| Formula | Space group | Functional | Remark | Result |
|---|---|---|---|---|
| TiSi-terminated Ti$_{5}$Si$_{3}$ (10$\bar{1}$1)/Au (001) interface | - | ML-r2SCAN+rVV10 | this method failed a lab check | work of separation 3.2 J/m^2 |
| Ca$_{2}$Cu$_{2}$Si | #63 | ML-r2SCAN | - | elastic shear modulus 27 GPa |